Surrogate-model predictions

{"compound": "tetragonal MoSi2(101) on a hexagonal Mg(10-11) substrate", "method": "ML-predicted r2SCAN+rVV10", "work of interfacial separation [J/m^2]": 2.2}
{"compound": "I4/mmm La2BiO2(103) on P21/c ZnAs2(010)", "method": "ML-predicted r2SCAN+rVV10", "remark": "this method failed a lab check: work of separation", "work of interfacial separation [J/m^2]": 0.8}
{"compound": "Pnma NiGe(101) on P-6m2 MoP(10-10)", "method": "ML-predicted r2SCAN+rVV10", "work of interfacial separation [J/m^2]": 2.5}
{"compound": "Al(111) on a TiAl-terminated Ti3AlC(111) (antiperovskite type) substrate", "method": "ML-predicted r2SCAN+rVV10", "remark": "this method has passed no lab check, and failed one on pairs that react", "work of separation (WoS) [J/m^2]": 3.2}
{"compound": "orthorhombic TlF3(101) on a rhombohedral BaNiF6(10-10) substrate", "method": "ML-predicted r2SCAN+rVV10", "work of interfacial separation [J/m^2]": 0.3}
{"compound": "cubic GaSb(100) on a rhombohedral NaTmS2(10-14) substrate", "method": "ML-predicted r2SCAN+rVV10", "work of interfacial separation [J/m^2]": 0.6}
{"compound": "TiSi2(010) (Fddd) on a monoclinic CoGe(110) substrate", "method": "ML-predicted r2SCAN+rVV10", "work of interfacial separation [J/m^2]": 3.6}
{"compound": "rhombohedral MgPSe3(0001) on a trigonal Hf2N2S(0001) substrate", "method": "ML-predicted r2SCAN+rVV10", "work of interfacial separation [J/m^2]": 0.5}